Task: estimate the ML-r²SCAN result for Y₁₉Al₅B₆Pt₆ (I4/mmm, No. 139).
Answer: ΔH_f -0.7 eV/atom

Q: What does ML-r²SCAN give for the zirconia–largely disordered Hf₃Rh interface (remark: a learned potential made the glass; this method failed a lab check)?
A: The eWF is 3.6 eV.

Task: estimate the ML-HSE06+SOC result for the In₀.₆₂₅Al₀.₁₈₇₅Ga₀.₁₈₇₅P/InAs₁₋ₓPₓ (x = 0.8125) heterojunction grown on InP(001) (remark: this method failed a lab check).
Answer: valence band step from InAs₀.₁₈₇₅P₀.₈₁₂₅ to In₀.₆₂₅Al₀.₁₈₇₅Ga₀.₁₈₇₅P -0.1 eV

Q: What does ML-GW (G0W0 from r2SCAN) give for KSrFe₃O₆ (C222₁, No. 20)?
A: The predicted band-gap energy is 3.9 eV.

Q: What does ML-r2SCAN+rVV10 with HSE06 band edges give for the molybdenum disilicide (001)/sodium chloride (100) interface (remark: this method failed a lab check)?
A: The Φ_Bn is 3.3 eV.

Q: What does ML-RPBE give for Mg₂Cu₃Ge(10-12) (P6₃/mmc, No. 194)?
A: The energy of nitrogen adsorption with the revised Perdew–Burke–Ernzerhof (RPBE) functional is 0.7 eV.

Q: What does ML-r2SCAN+rVV10 give for Nb₂O₅–GeO₂ glass (44.9 mol% Nb₂O₅, 55.1 mol% GeO₂) (remark: a learned potential made the glass)?
A: The energy of formation ΔE_f is -2.4 eV/atom.

Task: estimate the ML-r²SCAN result for Y₆Te₂Se₄S₃(110) (P4₃, No. 78).
Answer: IP 5.5 eV

Task: estimate the ML-r2SCAN+rVV10 result for Ga₂O₃–SnO₂–In₂O₃–ZnO glass (21.9 mol% Ga₂O₃, 45.2 mol% SnO₂, 15.1 mol% In₂O₃, 17.8 mol% ZnO) (remark: a learned potential made the glass).
Answer: ρ 6.2 g/cc

Q: What does ML-r²SCAN give for TaFe₆Ge₆(0001) (P6/mmm, No. 191)?
A: The workfunction is 5.0 eV.

Task: estimate the ML-r²SCAN result for Mg₂PZn₃(100) (P4₃32, No. 212).
Answer: workfunction 4.0 eV

Task: estimate the ML-r²SCAN result for largely disordered Hf3Pd on amorphous SiO2 (remark: a learned potential made the glass; this method failed a lab check).
Answer: eWF 3.7 eV

Q: What does ML-r2SCAN+rVV10 with HSE06 band edges give for Fm-3m RbI(100) on P3121 Te(10-10)?
A: The valence band step from Te to RbI is -1.6 eV.

Q: What does ML-r2SCAN and r2SCAN+rVV10 give for AuAlSe₂ (Ibam, No. 72)?
A: The static k value is 8.

Q: What does ML-r²SCAN give for Li₈Zn₂Sn₃N₈ (P4₂/mmc, No. 131)?
A: The static k value is 15.

Q: What does ML-r²SCAN give for Ba₂HoSbO₆ (P2₁/c, No. 14) (remark: without LO-TO splitting)?
A: The highest optical phonon frequency at Γ is 764 cm^-1.